Task: estimate the ML-r²SCAN result for monoclinic KLi3Zn2Si2S8 in P2, No. 3 (temperature: 300).
Answer: mean lattice thermal conductivity with one isotope of each element at 300 K by the Boltzmann equation in r2SCAN 1.70 W/(m K)

Task: estimate the ML-r²SCAN+rVV10 result for a-InSi (atomic ratio In:Si = 49:51) (remark: a learned potential made the glass).
Answer: density 5.20 g/cm³

Task: estimate the ML-r²SCAN result for orthorhombic BiTi3O in Cmcm, No. 63.
Answer: predicted band gap 0.00 eV

Q: What does ML-r²SCAN with hybrid band edges give for the GaN–Y0.7Sc0.3O1.5 interface (remark: a learned potential made the glass; this method failed a lab check)?
A: The electron barrier is 1.47 eV.